According to ML-r2SCAN with HSE06's shift, Lu2O3-SiO2-ZrO2-B2O3 glass (molar ratio 33.1:42.3:16.9:7.7) (remark: a learned potential made the glass; this method failed a lab check) has an estimated optical band gap Eg from the Tauc plot of 5.68 eV.
At the ML-r2SCAN with HSE06's shift level, amorphous Hf79P13Co8 oxide (remark: a learned potential made the glass; this method failed a lab check) shows an estimated optical band gap Eg from the Tauc plot of 5.04 eV.